Q: What does ML-r2SCAN give for trigonal Sc3PS2 (space group P3m1, no. 156)?
A: The plasma frequency ωp is 4.04 eV.

Task: estimate the ML-r2SCAN result for cubic ScNiCuCa (space group F-43m, no. 216).
Answer: plasma frequency ωp 5.51 eV

Task: estimate the ML-r2SCAN result for ScIr2O6 (space group P-31m).
Answer: plasma frequency ωp 1.42 eV

Task: estimate the ML-r2SCAN result for Y6PtAg5 (space group Cmmm).
Answer: plasma frequency ωp 4.23 eV